* Au$_2$Nd$_4$O$_7$ in C2/m: ML-DFT (r2SCAN) hole mass 1.99 m_e
* Ba$_3$PtS$_6$Zr in R$\bar{3}$m: ML-DFT (r2SCAN) predicted band gap 0.99 eV
* Ba$_2$O$_6$SZn in P2$_1$/m: ML-r2SCAN, without spin-orbit coupling, over all directions electron effective mass 0.52 electron masses
* InGa7O12 in P-1, (2-10) surface: an ML model of the study of adsorption in HSE06 (starting from r2SCAN's structures) adsorption energy of OH by HSE06 1.94 eV
* GeRuSb$_4$ in P2/m, (011) surface plane: ML-RPBE adsorption energy of N by RPBE 1.15 eV
* GePt$_4$Ti$_2$Zn in Imm2: ML-DFT (r2SCAN) mean linear thermal expansion at 300 K 9.3 ppm/K
* MgV3Ga2SnO9 in C2/m: ML-DFT (r2SCAN) mean lattice thermal conductivity with one isotope of each element at 300 K by the Boltzmann equation in r2SCAN 18.5 W/(m K)
* AsGaTa in I4/mmm: ML-DFT (r2SCAN) formation energy -0.36 eV per atom